Estimates for ideal, clean interfaces

Calculations on the zinc oxide (112̄0)/vanadium(110) interface with estimated r²SCAN+rVV10 (remark: this method failed a lab check: a work of adhesion's change between two substrates) yield an interface separation energy of 3.2 J m-2.

With estimated r²SCAN+rVV10, we obtain for the O-terminated PdCoO₂(0001)/tantalum(110) interface (remark: this method has passed no lab check, and failed one on pairs that react) an interface separation energy of 5.41 J m-2.

With estimated r²SCAN+rVV10, we obtain for a hexagonal zirconium diboride (0001)/hexagonal zirconium(101̄0) junction a work of separation per unit area of 7.76 J m-2.

Calculations on a hexagonal lithium phosphide (0001)/cubic indium phosphide (111)B junction with estimated r²SCAN+rVV10 yield a work of separation per unit area of 1.1 J m-2.

Calculations on a tetragonal dimolybdenum boride (101)/cubic HfRu(110) junction with estimated r²SCAN+rVV10 yield a work of separation per unit area of 4.78 J m-2.

Calculations on a cubic VTc(111)/cubic Sr₃BiN(100) junction with estimated r²SCAN+rVV10 (remark: this method failed a lab check: work of separation) yield a work of separation per unit area of 2.02 J m-2.

Calculations on an orthorhombic magnesium niobate (100)/rhombohedral barium orthovanadate (0001) junction with estimated r²SCAN+rVV10 yield a work of separation per unit area of 1.58 J m-2.

With estimated r²SCAN+rVV10, we obtain for a cubic ScAuSn(100)/hexagonal yttrium indium oxide (101̄0) junction a work of separation per unit area of 2.22 J m-2.

With estimated r²SCAN+rVV10, we obtain for a trigonal Ge₂As₂Te₅(0001)/silica(100) [P4₁2₁2] junction a work of separation per unit area of 0.83 J m-2.

Calculations on an orthorhombic Ir₃Si₄(100)/orthorhombic Sr₃As₄(010) junction with estimated r²SCAN+rVV10 (remark: this method failed a lab check: work of separation) yield a work of separation per unit area of 1.37 J m-2.

With estimated r²SCAN+rVV10, we obtain for a hexagonal zinc(0001)/orthorhombic lead(II) oxide (100) junction (remark: this method failed a lab check: work of separation) a work of separation per unit area of 0.41 J m-2.

With estimated r²SCAN+rVV10, we obtain for an orthorhombic SrSn(001)/tetragonal tin dioxide (110) junction (remark: this method failed a lab check: work of separation) a work of separation per unit area of 1.48 J m-2.

Calculations on an orthorhombic hafnium disilicide (010)/hexagonal gallium(II) sulfide (0001) junction with estimated r²SCAN+rVV10 (remark: this method failed a lab check: work of separation) yield a work of separation per unit area of 0.91 J m-2.

With estimated r²SCAN+rVV10, we obtain for the boron oxide (011̄1)/iron(110) interface (remark: this method failed a lab check: a work of adhesion's change between two substrates) an interface separation energy of 0.79 J m-2.

With estimated r²SCAN+rVV10, we obtain for a tetragonal K₂MgH₄(001)/tetragonal MgAs₄(101) junction a work of separation per unit area of 0.52 J m-2.

With estimated r²SCAN+rVV10, we obtain for P213 CoSi(110) on Pm-3m VIr3(110) a work of separation per unit area of 4.67 J m-2.